Estimates for ideal, clean interfaces

cubic BaF₂ (110) on top of cubic AlSb (110) | ML-predicted r²SCAN+rVV10 | interface separation energy: 1 J m⁻²
monoclinic Pb₂O₃ (100) on top of perovskite YCrO₃ (001) | ML-predicted r²SCAN+rVV10 | interface separation energy: 1.3 J m⁻²
Os(0001) on YTaO4(010) (M′-fergusonite structure) | ML-predicted r²SCAN+rVV10 (remark: this method failed a lab check: a work of adhesion's change between two substrates) | work of interfacial separation per unit area: 0.9 J m⁻²
cubic Fe₃O₄ (100) on top of tetragonal BaTiO₃ (110) | ML-predicted r²SCAN+rVV10 (remark: this method failed a lab check: work of separation) | interface separation energy: 1.5 J m⁻²
MoSi2-type TaNi₂ (001) on top of α-MoGe₂ (100) | ML-predicted r²SCAN+rVV10 | interface separation energy: 3.8 J m⁻²
Fm-3m NbC(100) on Cmcm ScGe(111) | ML-predicted r²SCAN+rVV10 | interface separation energy: 2.1 J m⁻²
orthorhombic Ag₃Sn (100) on top of cubic Tl₂PtCl₆ (111) | ML-predicted r²SCAN+rVV10 (remark: this method failed a lab check: work of separation) | interface separation energy: 0.6 J m⁻²
hexagonal Nb₃S₄ (11-20) on top of tetragonal PdHg (101) | ML-predicted r²SCAN+rVV10 | interface separation energy: 0.8 J m⁻²
Al(001) on In2O3(11−20) (corundum structure) | ML-predicted r²SCAN+rVV10 (remark: this method failed a lab check: a work of adhesion's change between two substrates) | work of interfacial separation per unit area: 2.5 J m⁻²
I4/mcm Mo5Si3(100) on P-421m BaS3(001) | ML-predicted r²SCAN+rVV10 (remark: this method failed a lab check: work of separation) | interface separation energy: 2.6 J m⁻²
cubic ThN (100) on top of cubic MgSe₂ (110) | ML-predicted r²SCAN+rVV10 (remark: this method failed a lab check: work of separation) | interface separation energy: 2.4 J m⁻²
P63/mmc MoS2(0001) on P-3m1 Ge2As2Te5(0001) | ML-predicted r²SCAN+rVV10 | interface separation energy: 0.3 J m⁻²